Estimated by a model fitted to DFT

formula, symmetry, case, theory, result
rutile GeO2, P42/mnm, Ga on Ge's site next to Ga on Ge's site, surrogate HSE06, association energy for Ga_Ge(-1) + Ga_Ge(0) → Ga_Ge–Ga_Ge(-1) 0.23 eV
silicon, -, Pt replacing a Si atom next to a Co_i interstitial, ML-HSE06, fixed-charge binding energy (q = -1) 1.22 eV